Surrogate-model predictions

According to estimated r²SCAN+rVV10, strontium (111) on top of B-terminated magnesium diboride (0001) (aluminium diboride structure) (remark: this method has passed no lab check, and failed one on pairs that react) has an ideal work of separation (W_sep) of 3.1 J/m². At the estimated r²SCAN+rVV10 level, the NbRh₃ (100)/Bi₂Al₄O₉ (001) interface (remark: this method failed a lab check: work of separation) shows a separation work of 1.8 J/m². According to estimated r²SCAN+rVV10, the molybdenum monoboride (001)/barium ditelluride (101) interface (remark: this method failed a lab check: work of separation) has a separation work of 1.5 J/m². At the estimated r²SCAN+rVV10 level, vanadium (110) on top of W-terminated tungsten carbide (0001) (tungsten carbide structure) (remark: this method has passed no lab check, and failed one on pairs that react) shows an ideal work of separation (W_sep) of 6.1 J/m².